Note: every value here is a machine-learned estimate of the named method's result; none was calculated or measured. Some random noise has been added.

The association energy (energy released on pairing, with all species neutral) obtained with ML-predicted HSE06 for a single Br atom replacing O in the first coordination shell of a single Nb atom replacing Hf in HfO2 (Pca21) is 0.95 eV.
In this work, the bulk-to-interface segregation energy for Sb at a site normally held by Si at the interface that SiGe(110) forms with PdCu3 (relaxed from COD 5910109) (remark: an idealized interface) at the ML-predicted r2SCAN level is about -1.1 eV.
The ML-predicted HSE06 value of the neutral-pair binding energy for Re on the Ge sublattice and one F atom in an interstitial position side by side in Ge (Fd-3m) is 1.72 eV.
The value we adopt for the ML-predicted HSE06 pair dissociation energy (energy needed to split the neutral pair into isolated neutral defects) of the Ta interstitial in the first coordination shell of the B interstitial in zinc-blende InP is about 2.0 eV.
Property: defect-defect binding energy; system: the nearest-neighbour pair of a single H interstitial and an extra C atom between lattice sites in rutile SnO2 (remark: all defects neutral); ML-predicted HSE06 value: 1.4 eV.
Our ML-predicted HSE06 estimate of the defect-defect binding energy for the Cr-on-In substitution with Ru on the In sublattice as its nearest neighbour in InP (F-43m) (remark: all defects neutral) is about 0.4 eV.
This section concerns the 1NN complex of an extra Li atom between lattice sites with a single Sb atom replacing As in zinc-blende AlAs, whose neutral-state binding energy in ML-predicted HSE06 is 0.60 eV.
Based on ML-predicted r2SCAN+rVV10, the work of adhesion (energy per area to part the interface into relaxed surfaces, leaving the impurity where the energy is lower) for the interface between Ba(110) and B-ended aluminium diboride-type VB2(0001) containing 8.0 atoms of F per square nanometre (remark: this method has passed no lab check, and failed one on pairs that react) is estimated at about 2.66 J/m2.
The ML-predicted r2SCAN+rVV10 relaxed work of separation (cost per unit area of detaching the film, with the impurity on the more favourable face) for the NiAl(110)-on-VSi-ended A15-type V3Si(001) interface carrying 3.8 atoms/nm² of N (remark: this method has passed no lab check, and failed one on pairs that react) is about 3.27 J/m2.
Next is the first-neighbour pair formed by Mn at a site normally held by Si and a single vanadium atom replacing Si in SiGe, ordered as zinc blende (the real alloy is random) (remark: all defects neutral), where ML-predicted HSE06 puts the pair binding energy at 1.5 eV.
ML-predicted HSE06 binding energy (separated minus paired, all defects neutral) for ZnS (F-43m) with the F interstitial sitting right next to C at a site normally held by Zn: 3.7 eV.
We report the ML-predicted HSE06 defect-defect binding energy for the N monovacancy and the Al_i defect side by side in cubic BN (remark: all defects neutral) as 5.4 eV.
With the ML-predicted HSE06 functional, the pair binding energy for a pair of adjacent defects in rhombohedral LaAlO3 comprising an extra Ti atom between lattice sites and the Pt interstitial (remark: all defects neutral) works out to 1.1 eV.
Note that the ML-predicted r2SCAN segregation energy (minimum dopant energy over interface sites minus its energy within the semiconductor) for Mg occupying one Ge site at the interface of Ge(111) with an overlayer of Ni2Si (remark: an idealized interface) is -2.5 eV.
The predicted minimum segregation energy (interface minus semiconductor interior, at the most favourable site) for Sb on the Si sublattice sitting between the Gd3Si5 (AlB2 type with ordered vacancies) film and the SiGe(110) surface (remark: an idealized interface), using ML-predicted r2SCAN, is -2.13 eV.
For a system consisting of an interstitial Cu atom at the interface that SiGe(001) forms with TaNi2 (relaxed from COD 1522278) (remark: an idealized interface), the ML-predicted r2SCAN minimum segregation energy (interface minus semiconductor interior, at the most favourable site) is about -2.0 eV.
Within ML-predicted HSE06, the binding energy (cost of moving the two defects far apart, all species neutral) for the V_O defect and Bi on the Zr sublattice on neighbouring sites in zircon, ZrSiO4 comes to about 2.7 eV.
